Estimated by a model fitted to DFT

At the estimated r2SCAN+rVV10 level, Nb2AlC (0001) covered by VP (10-10) shows an ideal work of separation (W_sep) of 4 J/m2. At the estimated r2SCAN+rVV10 level, I4/m Ti4O5(100) on I4/m Ta4N5(100) shows an ideal work of separation (W_sep) of 4.4 J/m2. At the estimated r2SCAN+rVV10 level, Fm-3m Cu(110) on I4/mmm Ba4Sb2O(001) (remark: this method failed a lab check: work of separation) shows an ideal work of separation (W_sep) of 1.3 J/m2. According to estimated r2SCAN+rVV10, SrN2O6 (110) covered by LaGaO3 (001) has an ideal work of separation (W_sep) of 0.7 J/m2. At the estimated r2SCAN+rVV10 level, Au(001) on SiO2(0001) (quartz structure) (remark: this method failed a lab check: a work of adhesion's change between two substrates) shows a separation work of 0.4 J/m2. At the estimated r2SCAN+rVV10 level, InGaO3 (0001) covered by monoclinic MoO2 (100) (remark: this method failed a lab check: work of separation) shows an ideal work of separation (W_sep) of 1.8 J/m2. At the estimated r2SCAN+rVV10 level, Ba2ZnO3 (001) covered by RuAl (100) (remark: this method failed a lab check: work of separation) shows an ideal work of separation (W_sep) of 1.7 J/m2. According to estimated r2SCAN+rVV10, Cu (111)/Nb-terminated Nb2AlC (0001) (remark: this method has passed no lab check, and failed one on pairs that react) has a separation work of 4.3 J/m2. At the estimated r2SCAN+rVV10 level, P4/mmm MnPt(110) on Cmmm BiTi8O7(010) shows an ideal work of separation (W_sep) of 2.4 J/m2. According to estimated r2SCAN+rVV10, RbDyS2 (0001) covered by NiAl (111) (remark: this method failed a lab check: work of separation) has an ideal work of separation (W_sep) of 0.4 J/m2. According to estimated r2SCAN+rVV10, BaPbO3 (100) covered by rhombohedral LaAlO3 (10-14) has an ideal work of separation (W_sep) of 1.8 J/m2. According to estimated r2SCAN+rVV10, TiSi2 (111) (Fddd) covered by ZrTe (10-10) has an ideal work of separation (W_sep) of 0.7 J/m2. According to estimated r2SCAN+rVV10, 6H SiC (10-10) covered by NdSe (100) (remark: this method failed a lab check: work of separation) has an ideal work of separation (W_sep) of 2.3 J/m2. According to estimated r2SCAN+rVV10, I4/mmm Na2HgO2(001) on P-421m BaS3(001) has an ideal work of separation (W_sep) of 0.2 J/m2. At the estimated r2SCAN+rVV10 level, Sr3Sn2O7 (100) covered by Pd3Sn (100) (remark: this method failed a lab check: work of separation) shows an ideal work of separation (W_sep) of 1.1 J/m2. According to estimated r2SCAN+rVV10, 4H SiC(0001)B on Pn-3m Cu2O(111) has an ideal work of separation (W_sep) of 2.5 J/m2. According to estimated r2SCAN+rVV10, Fm-3m Ir(111) on C2/m Ni3Sn4(001) has an ideal work of separation (W_sep) of 3.5 J/m2. At the estimated r2SCAN+rVV10 level, ThP (100) covered by Ir (111) shows an ideal work of separation (W_sep) of 3.6 J/m2. According to estimated r2SCAN+rVV10, SrS2 (112) covered by SrSnO3 (010) has an ideal work of separation (W_sep) of 1.4 J/m2. At the estimated r2SCAN+rVV10 level, Nb3Ge (100) covered by Nb3Au (110) shows an ideal work of separation (W_sep) of 4.5 J/m2. At the estimated r2SCAN+rVV10 level, Al5C3N (0001) covered by AgLaOS (001) shows an ideal work of separation (W_sep) of 1.3 J/m2. At the estimated r2SCAN+rVV10 level, I-4 Zr3Te(100) on P-6m2 LiPd(10-10) shows an ideal work of separation (W_sep) of 3.2 J/m2. At the estimated r2SCAN+rVV10 level, NdAlO3 (0001) covered by LaZn (111) (remark: this method failed a lab check: work of separation) shows an ideal work of separation (W_sep) of 1.7 J/m2. According to estimated r2SCAN+rVV10, SrO (100) covered by LaRh (111) (remark: this method failed a lab check: work of separation) has an ideal work of separation (W_sep) of 1 J/m2.